crystal	symmetry	theory	shear modulus [GPa]
Li5PuO6	C2/m, No. 12	ML-r²SCAN+U	50